Estimates from a network trained on simulations for materials that may not exist:

* hexagonal Mg₃W₂Mo₃N₁₀ (No. 194): ML-r2SCAN estimated E_gap 0.54 eV
* aluminum nitride/MgₓZn₁₋ₓO (x = 0.1875) heterojunction, coherently strained to (10−10)-oriented In₀.₃₇₅Al₀.₆₂₅N: ML-HSE06 + spin-orbit coupling (remark: this method failed a lab check) electron barrier from the first layer into the second layer -1.23 eV
* non-crystalline Ta-Ge-Zn-O (cation ratio Ta:Ge:Zn = 83:9:8): ML-r²SCAN+rVV10 (remark: a learned potential made the glass) mass per unit volume 7.19 g/cm3
* tetragonal RePt₈ (No. 139), (103) facet: ML-r2SCAN work function Φ 5.33 eV
* tetragonal Nb₆RhI₁₃F₆ (No. 83): ML-r²SCAN+rVV10 (remark: without LO-TO splitting) top zone-centre optical mode 473 1/cm
* InSe3 (P1), neutral Se vacancy, Se-rich: ML-r²SCAN+rVV10 ΔEf 0.59 eV
* single-layer h-BN contacted by platinum ditelluride: ML-r²SCAN+rVV10 unrelaxed interfacial cleavage energy 0.25 J/m²
* CaSc2O4 (Pnma), (100) surface, from the bulk band edges: ML-r2SCAN IP 4.68 eV
* monoclinic ZnZrO₃ (zinc zirconate) (No. 12), at T = 300 K: ML-r2SCAN κ_lat without phonon-isotope scattering 6.6 W m⁻¹ K⁻¹
* Ta₂AlC/4H-SiC(0001) interface: ML-r²SCAN with HSE06 band edges (remark: this method failed a lab check) electron barrier height 0.20 eV
* tetragonal ordered Cs₀.₅K₀.₅MgAs (No. 99): ML-r²SCAN+rVV10 compression modulus 27.4 GPa
* hexagonal Hf₂CrAl₃ (No. 194): ML-r2SCAN modulus of rigidity (G) 97 GPa
* cubic Zr₄Ru₇As₆ (No. 229): ML-r2SCAN modulus of rigidity (G) 99 GPa
* orthorhombic indium molybdate: ML-PBE0 estimated E_gap 6.50 eV
* Cd2Ge2AsP3 (C2), O on P's site: ML-r²SCAN with HSE06 band edges (remark: further charges may be stable) transition level ε(0/−) measured from the VBM 0.72 eV
* orthorhombic Cu₃PSe₄ (copper selenophosphate) (No. 31), Ni(Cu), Δμ at the growth limit of lowest defect ΔHf: ML-r²SCAN with HSE06 band edges (remark: further charges may be stable) midgap formation energy 0.75 eV
* non-crystalline Y₃₉.₆Ca₁₀.₅O₁₀N₃₉.₉: ML-r²SCAN+rVV10 (remark: a learned potential made the glass) mass per unit volume 4.54 g/cm3
* orthorhombic InSbS₃ (No. 62), Si(Sb), Δμ at the growth limit of lowest defect ΔHf: ML-r²SCAN+rVV10 with HSE06 band edges (remark: further charges may be stable) midgap formation energy 1.09 eV
* amorphous Sb93Al7 oxynitride with 30% N: ML-r²SCAN with HSE06's shift (remark: a learned potential made the glass; this method failed a lab check) estimated Tauc band gap 2.84 eV
* orthorhombic Rb₂Ba₃GaTa₃O₁₃ (No. 63), (111) facet: ML-r²SCAN+rVV10 IP 4.39 eV
* orthorhombic Hf₂Sc₂Ta₃Re₂Mo₂ (No. 63): ML-r2SCAN compression modulus 167 GPa
* mercuric fluoride (110) [Fm-3m]/Si₂CN₄(100) [Aea2] interface: ML-r²SCAN+rVV10 with HSE06 band edges hole barrier from the film into the substrate -1.26 eV
* tetragonal Cs₂WO₄ (cesium tungstate) (No. 139): ML-r2SCAN (remark: without LO-TO splitting) top zone-centre optical mode 738 1/cm
* In₀.₃₁₂₅Al₀.₆₈₇₅As₀.₇₅P₀.₂₅/GaAs₁₋ₓPₓ (x = 0.875) heterojunction, coherently strained to (001)-oriented GaAs₀.₅₆₂₅P₀.₄₃₇₅: ML-HSE06 + spin-orbit coupling (remark: this method failed a lab check) hole barrier from the first layer into the second layer 0.05 eV